Machine-learning estimates, not calculations

Q: What does surrogate r²SCAN+rVV10 give for tantalum phosphide (101)/PdGa(111)?
A: The work of interfacial separation is 3.08 J m⁻².

Task: estimate the surrogate r²SCAN+rVV10 result for a palladium(111) coating on CrB-structured vanadium monoboride (101) (remark: this method has passed no lab check, and failed one on pairs that react).
Answer: work of separation (WoS) 4.12 J m⁻²

Q: What does surrogate r²SCAN+rVV10 give for Cu3Au(111) on TiSi-ended Ti5Si3(10−11) (Mn5Si3 structure) (remark: this method has passed no lab check, and failed one on pairs that react)?
A: The work of separation (WoS) is 3.15 J m⁻².

Q: What does surrogate r²SCAN+rVV10 give for CuZn(110) on B-ended ScB2(11−21) (aluminium diboride structure) (remark: this method has passed no lab check, and failed one on pairs that react)?
A: The work of separation (WoS) is 3.2 J m⁻².

Task: estimate the surrogate r²SCAN+rVV10 result for P63/mmc Ti2GaC(10-10) on Fm-3m PaN(111).
Answer: work of interfacial separation 2.53 J m⁻²

Q: What does surrogate r²SCAN+rVV10 give for niobium-tin(110)/Ca4P2O(001) (remark: this method failed a lab check: work of separation)?
A: The work of interfacial separation is 2.09 J m⁻².

Q: What does surrogate r²SCAN+rVV10 give for I4/mcm Fe2B(001) on P63/mmc Tc(10-11)?
A: The work of interfacial separation is 5.81 J m⁻².

Task: estimate the surrogate r²SCAN+rVV10 result for Ti5Si4(100)/Co2MnGa(111).
Answer: work of interfacial separation 4.7 J m⁻²

Task: estimate the surrogate r²SCAN+rVV10 result for hexagonal cadmium selenide (10-10)/bismuth oxyselenide (101).
Answer: work of interfacial separation 0.46 J m⁻²

Q: What does surrogate r²SCAN+rVV10 give for scandium monosilicide (111)/α-W(110)?
A: The work of interfacial separation is 4.18 J m⁻².

Q: What does surrogate r²SCAN+rVV10 give for palladium(100)/zinc germanium arsenide (110) (remark: this method failed a lab check: work of separation)?
A: The work of interfacial separation is 3.02 J m⁻².

Task: estimate the surrogate r²SCAN+rVV10 result for dicobalt silicide (100)/Ca3AsN(100) (remark: this method failed a lab check: work of separation).
Answer: work of interfacial separation 2.07 J m⁻²

Task: estimate the surrogate r²SCAN+rVV10 result for an Al3Sc(111) coating on Ta-ended tantalum nitride (10−12) (tungsten carbide type) (remark: this method has passed no lab check, and failed one on pairs that react).
Answer: work of separation (WoS) 3.1 J m⁻²

Q: What does surrogate r²SCAN+rVV10 give for holmium monosulfide (100)/cobalt monogermanide (110)?
A: The work of interfacial separation is 1.88 J m⁻².

Task: estimate the surrogate r²SCAN+rVV10 result for PtCoO2(0001)/trinickel diselenide (01-12).
Answer: work of interfacial separation 3 J m⁻²

Q: What does surrogate r²SCAN+rVV10 give for Pm-3m TiTc(110) on Cmcm BaZnOS(010) (remark: this method failed a lab check: work of separation)?
A: The work of interfacial separation is 1.4 J m⁻².

Task: estimate the surrogate r²SCAN+rVV10 result for zirconium monosilicide (001)/ferroelectric orthorhombic hafnium oxide (110) (remark: this method failed a lab check: work of separation).
Answer: work of interfacial separation 2.19 J m⁻²

Task: estimate the surrogate r²SCAN+rVV10 result for P213 FeSi(100) on I-42d CuInTe2(001).
Answer: work of interfacial separation 1.85 J m⁻²

Q: What does surrogate r²SCAN+rVV10 give for Ca3VN3(001)/sodium oxide (110)?
A: The work of interfacial separation is 1.25 J m⁻².

Task: estimate the surrogate r²SCAN+rVV10 result for Fm-3m Pt(110) on P42/mnm SnO2(110) (remark: this method failed a lab check: work of separation).
Answer: work of interfacial separation 1.66 J m⁻²

Q: What does surrogate r²SCAN+rVV10 give for iridium monosilicide (010)/HgIn(10-14)?
A: The work of interfacial separation is 2.07 J m⁻².

Q: What does surrogate r²SCAN+rVV10 give for bismuth diselenide (10-1)/Rb2PtS2(011)?
A: The work of interfacial separation is 0.61 J m⁻².

Q: What does surrogate r²SCAN+rVV10 give for Ga2AsP(100) [zincblende (110)]/bismuth niobate (010)?
A: The work of interfacial separation is 0.48 J m⁻².

Q: What does surrogate r²SCAN+rVV10 give for Pnma Co2Si(101) on P63mc CdSe(10-10) (remark: this method failed a lab check: work of separation)?
A: The work of interfacial separation is 1.82 J m⁻².